Cl1 Ge1 H1 S4 Zn3 in P2$_{1}$/m, #11; ML-HSE06+D3; ΔH$_{f}$: -0.75 eV/atom
amorphous Ge$_{35}$Te$_{42}$Se$_{23}$ (at.%); ML-r²SCAN+rVV10 (remark: a learned potential made the glass); E$_{form}$: -0.03 eV/atom